# Values estimated by a neural network for materials that may not exist (not simulated directly)

In₀.₈₇₅Al₀.₁₂₅As₀.₅₆₂₅P₀.₄₃₇₅/InAsP (P fraction 0.375) heterostructure, pseudomorphic on AlAs₀.₄₃₇₅Sb₀.₅₆₂₅(001) by ML-HSE06 + SOC (remark: this method failed a lab check) -> ΔEv (In₀.₈₇₅Al₀.₁₂₅As₀.₅₆₂₅P₀.₄₃₇₅ relative to InAs₀.₆₂₅P₀.₃₇₅) -0.12 eV
AlAsSb (Sb fraction 0.5625)/ZnCdS (Zn fraction 0.3125) heterostructure, pseudomorphic on InP(110) by ML-HSE06 + SOC (remark: this method failed a lab check) -> ΔEv (AlAs₀.₄₃₇₅Sb₀.₅₆₂₅ relative to Zn₀.₃₁₂₅Cd₀.₆₈₇₅S) 1.56 eV
Si₀.₄₃₇₅Ge₀.₄₃₇₅Sn₀.₁₂₅/Ge heterostructure, pseudomorphic on Si₀.₂₈₁₂₅Ge₀.₇₁₈₇₅(110) by ML-HSE06 + SOC (remark: this method failed a lab check) -> ΔEv (Si₀.₄₃₇₅Ge₀.₄₃₇₅Sn₀.₁₂₅ relative to Ge) -0.15 eV
InGaAs (In fraction 0.5625)/MgSSe (Se fraction 0.9375) heterostructure, pseudomorphic on InP(110) by ML-HSE06 + SOC (remark: this method failed a lab check) -> ΔEv (In₀.₅₆₂₅Ga₀.₄₃₇₅As relative to MgS₀.₀₆₂₅Se₀.₉₃₇₅) 1.91 eV
Cd₀.₂₅Mg₀.₇₅Se₀.₇₅Te₀.₂₅/AlSb heterostructure, pseudomorphic on GaSb(001) by ML-HSE06 + SOC (remark: this method failed a lab check) -> ΔEv (Cd₀.₂₅Mg₀.₇₅Se₀.₇₅Te₀.₂₅ relative to AlSb) -1.49 eV
InAs/In0.25Al0.75As0.25P0.75 on GaAs(001) by ML-HSE06 + SOC (remark: this method failed a lab check) -> ΔEv (InAs relative to In₀.₂₅Al₀.₇₅As₀.₂₅P₀.₇₅) 1.03 eV
GeSn (Sn fraction 0.09375)/Si₀.₆₈₇₅Ge₀.₁₈₇₅Sn₀.₁₂₅ heterostructure, pseudomorphic on Si₀.₉₀₆₂₅Ge₀.₀₉₃₇₅(001) by ML-HSE06 + SOC (remark: this method failed a lab check) -> ΔEv (Ge₀.₉₀₆₂₅Sn₀.₀₉₃₇₅ relative to Si₀.₆₈₇₅Ge₀.₁₈₇₅Sn₀.₁₂₅) 0.61 eV
Zn0.6875Mg0.3125Se0.0625Te0.9375/In0.5625Al0.0625Ga0.375As on GaSb(110) by ML-HSE06 + SOC (remark: this method failed a lab check) -> ΔEv (Zn₀.₆₈₇₅Mg₀.₃₁₂₅Se₀.₀₆₂₅Te₀.₉₃₇₅ relative to In₀.₅₆₂₅Al₀.₀₆₂₅Ga₀.₃₇₅As) -0.41 eV
Al0.8125Ga0.1875P/In0.0625Ga0.9375As0.3125P0.6875 on Al0.6875Ga0.3125P(110) by ML-HSE06 + SOC (remark: this method failed a lab check) -> ΔEv (Al₀.₈₁₂₅Ga₀.₁₈₇₅P relative to In₀.₀₆₂₅Ga₀.₉₃₇₅As₀.₃₁₂₅P₀.₆₈₇₅) -0.80 eV
CdSe/In₀.₉₃₇₅Al₀.₀₆₂₅As₀.₆₈₇₅P₀.₃₁₂₅ heterostructure, pseudomorphic on In₀.₂₅Ga₀.₇₅As(001) by ML-HSE06 + SOC (remark: this method failed a lab check) -> ΔEv (CdSe relative to In₀.₉₃₇₅Al₀.₀₆₂₅As₀.₆₈₇₅P₀.₃₁₂₅) -0.66 eV
CdS/CdSSe (Se fraction 0.625) heterostructure, pseudomorphic on InP(110) by ML-HSE06 + SOC (remark: this method failed a lab check) -> ΔEv (CdS relative to CdS₀.₃₇₅Se₀.₆₂₅) -0.48 eV
ZnCdSe (Zn fraction 0.1875)/In₀.₄₃₇₅Ga₀.₅₆₂₅As₀.₈₁₂₅P₀.₁₈₇₅ heterostructure, pseudomorphic on GaAs(001) by ML-HSE06 + SOC (remark: this method failed a lab check) -> ΔEv (Zn₀.₁₈₇₅Cd₀.₈₁₂₅Se relative to In₀.₄₃₇₅Ga₀.₅₆₂₅As₀.₈₁₂₅P₀.₁₈₇₅) -0.68 eV
In₀.₅₆₂₅Al₀.₁₂₅Ga₀.₃₁₂₅P/GaAs₀.₃₇₅P₀.₅₆₂₅Sb₀.₀₆₂₅ heterostructure, pseudomorphic on Al₀.₀₆₂₅Ga₀.₉₃₇₅As(001) by ML-HSE06 + SOC (remark: this method failed a lab check) -> ΔEv (In₀.₅₆₂₅Al₀.₁₂₅Ga₀.₃₁₂₅P relative to GaAs₀.₃₇₅P₀.₅₆₂₅Sb₀.₀₆₂₅) -0.44 eV
CdSTe (Te fraction 0.375)/Hg₀.₃₁₂₅Cd₀.₁₈₇₅Mg₀.₅Se heterostructure, pseudomorphic on ZnSe₀.₁₈₇₅Te₀.₈₁₂₅(001) by ML-HSE06 + SOC (remark: this method failed a lab check) -> ΔEv (CdS₀.₆₂₅Te₀.₃₇₅ relative to Hg₀.₃₁₂₅Cd₀.₁₈₇₅Mg₀.₅Se) 0.51 eV
GaAs/In0.0625Ga0.9375As on Ge(001) by ML-HSE06 + SOC (remark: this method failed a lab check) -> ΔEv (GaAs relative to In₀.₀₆₂₅Ga₀.₉₃₇₅As) -0.01 eV
Zn₀.₆₂₅Mg₀.₃₇₅S₀.₉₃₇₅Te₀.₀₆₂₅/HgZnS (Hg fraction 0.3125) heterostructure, pseudomorphic on Ge(110) by ML-HSE06 + SOC (remark: this method failed a lab check) -> ΔEv (Zn₀.₆₂₅Mg₀.₃₇₅S₀.₉₃₇₅Te₀.₀₆₂₅ relative to Hg₀.₃₁₂₅Zn₀.₆₈₇₅S) -0.10 eV
In0.4375Ga0.5625As0.0625P0.9375/In0.0625Al0.9375As on AlAs0.1875P0.8125(110) by ML-HSE06 + SOC (remark: this method failed a lab check) -> ΔEv (In₀.₄₃₇₅Ga₀.₅₆₂₅As₀.₀₆₂₅P₀.₉₃₇₅ relative to In₀.₀₆₂₅Al₀.₉₃₇₅As) 0.05 eV
AlAsSb (Sb fraction 0.125)/ZnSSe (Se fraction 0.75) heterostructure, pseudomorphic on In₀.₃₁₂₅Al₀.₆₈₇₅P(001) by ML-HSE06 + SOC (remark: this method failed a lab check) -> ΔEv (AlAs₀.₈₇₅Sb₀.₁₂₅ relative to ZnS₀.₂₅Se₀.₇₅) 0.93 eV
AlGaN (Al fraction 0.0625)/InAlN (In fraction 0.3125) heterostructure, pseudomorphic on Al₀.₈₁₂₅Ga₀.₁₈₇₅N(0001) by ML-HSE06 + SOC (remark: this method failed a lab check) -> ΔEv (Al₀.₀₆₂₅Ga₀.₉₃₇₅N relative to In₀.₃₁₂₅Al₀.₆₈₇₅N) -0.08 eV
ZnSe/InGaAs (In fraction 0.75) heterostructure, pseudomorphic on In₀.₆₂₅Al₀.₃₇₅As(001) by ML-HSE06 + SOC (remark: this method failed a lab check) -> ΔEv (ZnSe relative to In₀.₇₅Ga₀.₂₅As) -0.70 eV
InGaAs (In fraction 0.25)/Al₀.₈₁₂₅Ga₀.₁₈₇₅As₀.₈₇₅Sb₀.₁₂₅ heterostructure, pseudomorphic on GaAs(110) by ML-HSE06 + SOC (remark: this method failed a lab check) -> ΔEv (In₀.₂₅Ga₀.₇₅As relative to Al₀.₈₁₂₅Ga₀.₁₈₇₅As₀.₈₇₅Sb₀.₁₂₅) 0.31 eV
InGaAs (In fraction 0.375)/In₀.₁₈₇₅Al₀.₅Ga₀.₃₁₂₅As heterostructure, pseudomorphic on InP(001) by ML-HSE06 + SOC (remark: this method failed a lab check) -> ΔEv (In₀.₃₇₅Ga₀.₆₂₅As relative to In₀.₁₈₇₅Al₀.₅Ga₀.₃₁₂₅As) 0.21 eV
InGaAs (In fraction 0.8125)/InAlAs (In fraction 0.5) heterostructure, pseudomorphic on In₀.₉₃₇₅Ga₀.₀₆₂₅P(001) by ML-HSE06 + SOC (remark: this method failed a lab check) -> ΔEv (In₀.₈₁₂₅Ga₀.₁₈₇₅As relative to In₀.₅Al₀.₅As) 0.38 eV
In₀.₁₂₅Al₀.₅Ga₀.₃₇₅N/In₀.₃₁₂₅Al₀.₂₅Ga₀.₄₃₇₅N heterostructure, pseudomorphic on Cd₀.₂₅Zn₀.₇₅O(101̄0) by ML-HSE06 + SOC (remark: this method failed a lab check) -> ΔEv (In₀.₁₂₅Al₀.₅Ga₀.₃₇₅N relative to In₀.₃₁₂₅Al₀.₂₅Ga₀.₄₃₇₅N) -0.19 eV
In₀.₁₈₇₅Al₀.₇₅Ga₀.₀₆₂₅As/HgMgS (Hg fraction 0.0625) heterostructure, pseudomorphic on GaAs(001) by ML-HSE06 + SOC (remark: this method failed a lab check) -> ΔEv (In₀.₁₈₇₅Al₀.₇₅Ga₀.₀₆₂₅As relative to Hg₀.₀₆₂₅Mg₀.₉₃₇₅S) 2.06 eV
InGaN (In fraction 0.25)/InAlN (In fraction 0.1875) heterostructure, pseudomorphic on AlN(0001) by ML-HSE06 + SOC (remark: this method failed a lab check) -> ΔEv (In₀.₂₅Ga₀.₇₅N relative to In₀.₁₈₇₅Al₀.₈₁₂₅N) 0.64 eV
ZnSTe (Te fraction 0.8125)/InGaP (In fraction 0.875) heterostructure, pseudomorphic on InP(001) by ML-HSE06 + SOC (remark: this method failed a lab check) -> ΔEv (ZnS₀.₁₈₇₅Te₀.₈₁₂₅ relative to In₀.₈₇₅Ga₀.₁₂₅P) 0.33 eV
InGaAs (In fraction 0.125)/GaAsP (P fraction 0.0625) heterostructure, pseudomorphic on GaAs(110) by ML-HSE06 + SOC (remark: this method failed a lab check) -> ΔEv (In₀.₁₂₅Ga₀.₈₇₅As relative to GaAs₀.₉₃₇₅P₀.₀₆₂₅) 0.10 eV
InGaSb (In fraction 0.25)/InAsSb (Sb fraction 0.4375) heterostructure, pseudomorphic on InAs(001) by ML-HSE06 + SOC (remark: this method failed a lab check) -> ΔEv (In₀.₂₅Ga₀.₇₅Sb relative to InAs₀.₅₆₂₅Sb₀.₄₃₇₅) 0.24 eV
In0.5625Ga0.4375As/In0.125Ga0.875As on In0.375Al0.625As(110) by ML-HSE06 + SOC (remark: this method failed a lab check) -> ΔEv (In₀.₅₆₂₅Ga₀.₄₃₇₅As relative to In₀.₁₂₅Ga₀.₈₇₅As) 0.01 eV
In0.25Al0.75N/Al0.5625Ga0.4375N on GaN(10−10) by ML-HSE06 + SOC (remark: this method failed a lab check) -> ΔEv (In₀.₂₅Al₀.₇₅N relative to Al₀.₅₆₂₅Ga₀.₄₃₇₅N) 0.07 eV
GaAsSb (Sb fraction 0.1875)/InGaP (In fraction 0.875) heterostructure, pseudomorphic on ZnSe(110) by ML-HSE06 + SOC (remark: this method failed a lab check) -> ΔEv (GaAs₀.₈₁₂₅Sb₀.₁₈₇₅ relative to In₀.₈₇₅Ga₀.₁₂₅P) 0.58 eV